a-La2O3–MgO–Ta2O5 (27.4 mol% La2O3, 51.9 mol% MgO, 20.7 mol% Ta2O5) / ML-r2SCAN+rVV10 (remark: a learned potential made the glass) / mean coordination of the cations: 6.0
amorphous La79Ba21 oxynitride with 13% N / ML-r2SCAN+rVV10 (remark: a learned potential made the glass) / mean coordination of the cations: 5.7
amorphous Pt57Al39Zr4 oxide / ML-r2SCAN+rVV10 (remark: a learned potential made the glass) / mean coordination of the cations: 4.9
amorphous Si96Ca4 oxynitride with 20% N / ML-r2SCAN+rVV10 (remark: a learned potential made the glass) / mean coordination of the cations: 4.1